* Ag2AsSbS4 (P1): ML-r2SCAN+rVV10 shifted to the HSE06 gap efficiency of an ideal solar cell 0.5 μm thick by direct absorption 16 %
* YTiBiSO4 (P-1): ML-r2SCAN shifted to the HSE06 gap efficiency of an ideal solar cell 0.5 μm thick by direct absorption 2 %
* Ba2AlSbSe5 (C2/c): ML-r2SCAN+rVV10 shifted to the HSE06 gap efficiency of an ideal solar cell 0.5 μm thick by direct absorption 9 %
* Na6Gd4Fe6Cu4WO23 (Cc): ML-r2SCAN shifted to the HSE06 gap efficiency of an ideal solar cell 0.5 μm thick by direct absorption 10 %
* N7H7BrO (Pna21): ML-r2SCAN+rVV10 shifted to the HSE06 gap efficiency of an ideal solar cell 0.5 μm thick by direct absorption 0 %
* C3H7As5O6 (P-1): ML-r2SCAN+rVV10 shifted to the HSE06 gap efficiency of an ideal solar cell 0.5 μm thick by direct absorption 0 %
* Ba2GeRuAu4Se2S6 (P-1): ML-r2SCAN+rVV10 shifted to the HSE06 gap efficiency of an ideal solar cell 0.5 μm thick by direct absorption 23 %
* Ca2InCrO6 (P21/c): ML-r2SCAN+U shifted to the HSE06 gap efficiency of an ideal solar cell 0.5 μm thick by direct absorption 23 %
* CaGa2O4 (monocalcium gallate) (P63): ML-r2SCAN shifted to the HSE06 gap efficiency of an ideal solar cell 0.5 μm thick by direct absorption 0 %
* Cd2GeTe4 (P21): ML-r2SCAN+rVV10 shifted to the HSE06 gap efficiency of an ideal solar cell 0.5 μm thick by direct absorption 28 %
* BaBiI2Cl2 (P2/c): ML-r2SCAN+rVV10 shifted to the HSE06 gap efficiency of an ideal solar cell 0.5 μm thick by direct absorption 13 %
* Y2W4O15 (P-1): ML-r2SCAN shifted to the HSE06 gap efficiency of an ideal solar cell 0.5 μm thick by direct absorption 0 %
* Fr4Na9Cu3O8 (Pm): ML-r2SCAN shifted to the HSE06 gap efficiency of an ideal solar cell 0.5 μm thick by direct absorption 4 %
* La2PH3 (P-3m1): ML-r2SCAN shifted to the HSE06 gap efficiency of an ideal solar cell 0.5 μm thick by direct absorption 20 %
* LiLaHf2N4 (Cmcm): ML-r2SCAN shifted to the HSE06 gap efficiency of an ideal solar cell 0.5 μm thick by direct absorption 14 %
* SrMgLa2O5 (P21/c): ML-r2SCAN shifted to the HSE06 gap efficiency of an ideal solar cell 0.5 μm thick by direct absorption 0 %